Predictions of a model fitted to DFT for materials that may not exist:

Crystal & Space group & Case & Functional & IP [eV] \\
\hline
tetragonal CsRbRe2O8 (001) & I4/mmm, #139 & from the bulk band edges & ML-HSE06 & 8.2 \\